Surrogate-model predictions (not calculations)

With ML-r2SCAN+rVV10, we obtain for InGaP₂(112) (P4̄m2) [zincblende (110)] covered by K₂HgO₂(001) (I4/mmm) an interface dipole of -1.08 eV. With ML-r2SCAN+U, we obtain for YNi₄O₈ in P3̄m1, no. 164 a density of 5.12 g/cm³.